We used a machine-learned model to estimate what the named method would give for every value below; these are not calculations or measurements. Some random noise has been added.

For the Cu(001)/ZrO2-terminated BaZrO₃(001) (cubic perovskite type) interface with 0.31 ML of Cl (remark: this method failed a lab check: a work of adhesion's change between two substrates), ML-estimated r2SCAN+rVV10 gives the relaxed separation work (lower of the values for leaving the impurity on the film or on the substrate) as 0.57 J m-2.
Evaluating the binding energy (positive if they attract) (between neutral defects) for the Mo–Sc complex (Moᵢ–Scᵢ) in h-BN with ML-estimated hybrid DFT (HSE06) gives about 2.3 eV.
ML-estimated hybrid DFT (HSE06) | the Ga-Pd pair (Ga_Si–Pd_Si) in diamond cubic elemental silicon | binding energy Eb (energy released on pairing) for neutral pair from neutral constituents | about 0.4 eV
With ML-estimated DFT (r2SCAN), the interface segregation energy for Ni at an interstitial site at the interface of Y on Si(110) (remark: an idealized interface) is -1.8 eV.
For the Be vacancy neighboring Cu at an interstitial site in bromellite (BeO), the pairing energy (neutral pair from neutral constituents, positive if bound) at the ML-estimated hybrid DFT (HSE06) level of theory is about 11.2 eV.
ML-estimated hybrid DFT (HSE06) | the complex formed by substitutional palladium on the germanium site and an oxygen vacancy defect (PdGe–VO) in quartz-type germanium dioxide | E$_{bind}$ (energy released on pairing) for neutral pair from neutral constituents | 3.4 eV
Next is a single Al interstitial attached to the P3V complex in diamond-cubic Ge, where ML-estimated hybrid DFT (HSE06) puts the interstitial trapping energy (energy before capture minus energy after, neutral charge states throughout) at 4.4 eV.
What does ML-estimated hybrid DFT (HSE06) give for the pairing energy for neutral pair from neutral constituents (positive if bound) of a vacancy of F next to interstitial C in CaF2 (Fm-3m)? about 4.2 eV.
The ML-estimated hybrid DFT (HSE06) result for the binding energy of the complex for neutral defects (positive if bound) of Cr on Ga's site next to interstitial Au in wurtzite GaN (P63mc) is 0.68 eV.
The ML-estimated DFT (r2SCAN) result for the minimum segregation energy (interface minus semiconductor interior, at the most favourable site) of the W interstitial at the boundary between Si(001) and a film of a-Ta₀.₆Si₀.₄O₂.₃ (remark: an idealized interface; a learned potential made the glass) is 0.16 eV.
We report the ML-estimated hybrid DFT (HSE06) E_bind (positive means attraction) for neutral defects for Ag at an interstitial site complexed with N at an interstitial site in C (Fd-3m) as 5.3 eV.
For a system consisting of substitutional Pt complexed with substitutional Re in Si-I, the ML-estimated hybrid DFT (HSE06) association energy for neutral defects (isolated defects minus complex) is 0.8 eV.
